Provenance: each value below was estimated by a machine-learned model emulating the named method, and none was calculated or measured. Some random noise has been added.

According to ML-r2SCAN, the best-site segregation energy for an interstitial Cu atom at the interface of amorphous Ga2O3 on Ge(001) (remark: an idealized interface; a learned potential made the glass) equals -1.47 eV.
For a single Al interstitial at the plane of contact between PtIn2 (relaxed from COD 9009697) and Ge(001) (remark: an idealized interface), we find the ML-r2SCAN segregation energy per dopant atom to be -2.34 eV.
With ML-r2SCAN, the segregation energy (final minus initial energy as the dopant leaves the semiconductor interior for the best interface site) for one Cr atom in an interstitial position in the interfacial region of amorphous SiO2/Ge(001) (remark: an idealized interface; a learned potential made the glass) is about -1.3 eV.
For the interfacial dopant segregation energy of the Te-on-Si substitution at an interface site in the Lu/Si(110) stack (remark: an idealized interface), ML-r2SCAN yields -2.48 eV.
The ML-r2SCAN segregation energy (dopant energy at the best interface site minus that inside the semiconductor) for a single Be atom replacing Si placed at the amorphous Zr0.7La0.3O1.85-on-Si(001) interface (remark: an idealized interface; a learned potential made the glass) is about -0.70 eV.
Within the ML-r2SCAN approximation, the segregation energy (energy change on moving the dopant from inside the semiconductor to its most stable interface site) for the Y/Si(111) interface with a single Mo interstitial (remark: an idealized interface) takes the value -1.52 eV.
ML-r2SCAN predicts the best-site segregation energy (interface minus semiconductor interior) for S occupying one Si site at the Er/Si(110) interface (remark: an idealized interface) to be -1.92 eV.
The ML-r2SCAN interfacial dopant segregation energy for the Sb-on-Si substitution at the boundary between SiGe(001) and a film of VP4 (relaxed from COD 1536132) (remark: an idealized interface) is about -0.92 eV.
For Se on the Si sublattice at the junction of HfRh3 and Si(111) (remark: an idealized interface), the segregation energy (dopant energy at the best interface site minus that inside the semiconductor) expected from ML-r2SCAN is about -2.0 eV.
For the bulk-to-interface segregation energy of the Sc interstitial placed at the amorphous Hf0.9Si0.1O1.45N0.36-on-SiGe(001) interface (remark: an idealized interface; a learned potential made the glass), ML-r2SCAN yields about -4.1 eV.
Based on ML-r2SCAN, the best-site segregation energy (interface minus semiconductor interior) for Nb at an interstitial site placed at the ZrPt3-on-Ge(110) interface (remark: an idealized interface) is estimated at -3.0 eV.
Turning to a single Au interstitial where VSi2 meets Ge(001) (remark: an idealized interface), the ML-r2SCAN best-site segregation energy (interface minus semiconductor interior) amounts to -3.2 eV.
Note on B substituting for Si at the boundary between Si(001) and a film of La (remark: an idealized interface): minimum segregation energy (interface minus semiconductor interior, at the most favourable site) with ML-r2SCAN is about -0.7 eV.
In the case of the Pt interstitial at the boundary between SiGe(001) and a film of Yb3Si5 (remark: an idealized interface), the interface segregation energy (referenced to the dopant inside the semiconductor, negative if the best interface site attracts it) from ML-r2SCAN is about -4.4 eV.
Here the interfacial segregation energy for an interface between Y and SiGe(001) containing one Mg atom in place of a host Si atom (remark: an idealized interface) is given by ML-r2SCAN as -2.1 eV.
This section concerns an interstitial Ag atom located at the Si(111)/VGe2 boundary (remark: an idealized interface), whose interfacial segregation energy (energy at the preferred interface site, taking the semiconductor interior as zero) in ML-r2SCAN is about -2.0 eV.
Note that the ML-r2SCAN segregation energy (best interface site versus semiconductor bulk, negative values favour pile-up) for the S-on-Si substitution located at the Si(001)/Ba (bcc) boundary (remark: an idealized interface) is -2.5 eV.
ML-r2SCAN puts the segregation energy (dopant energy at the best interface site minus that inside the semiconductor) for one Co atom in an interstitial position at the interface between Pt3Ga (relaxed from COD 1523390) and Si(001) (remark: an idealized interface) at about -1.75 eV.
